# Predictions of a model fitted to DFT for real and hypothetical materials

the NbP(101) [I4$_1$md]/GeS(100) [Pnma] interface was studied in ML-r2SCAN+rVV10 with HSE06 band edges (remark: this method failed a lab check), where its φ$_{Bn}$ equals 0.75 eV.

orthorhombic Cu1 Dy2 Rb1 S4 [No. 63] was studied in ML-DFT-r2SCAN, where its average lattice thermal conductivity κ$_L$ at 300 K without isotope scattering (Boltzmann transport equation, r2SCAN) equals 3.02 W/(m K).